Surrogate-model predictions

## YF3 in Pnma, Co migration by the interstitial mechanism, orthorhombic, charge +1
surrogate r²SCAN results
migration barrier: 1.39 eV

## HfO2 in Pca21, Ag on Hf's site next to Fe on Hf's site
ML-estimated HSE results
remark: shallow levels aren't counted
transition level above valence band (-4/-5): 3.88 eV

## cubic In2O3, gallium-zirconium pair (Ga_O–Zr_In)
ML-predicted HSE results
binding energy (positive if they attract) (Fermi level at mid-gap): -1.02 eV

## Si, chlorine-nickel pair (Cl_i–Ni_i)
surrogate HSE results
binding energy (positive if they attract) (Cl_i(+1) + Ni_i(0) → Cl_i–Ni_i(+1)): 0.27 eV

## θ-Al2O3, migration of the iodine interstitial, q = +1
ML-predicted r²SCAN results
migration barrier: 0.39 eV

## β-Ga2O3, manganese-oxygen pair (Mn_Ga–O_i)
surrogate HSE results
binding energy (positive if they attract) (Fermi level at the conduction band's bottom): -0.49 eV

## α-quartz SiO2 in P3221, Ga on Si's site next to Zn on Si's site
ML-estimated HSE results
binding energy (positive if they attract) (Ga_Si(-1) + Zn_Si(0) → Ga_Si–Zn_Si(-1)): 0.87 eV

## monoclinic O2Zr in P21/c, tantalum-sodium pair (Ta_Zr–Na_i)
ML-HSE results
remark: shallow levels aren't counted
transition level above valence band (+2/+1): 4.34 eV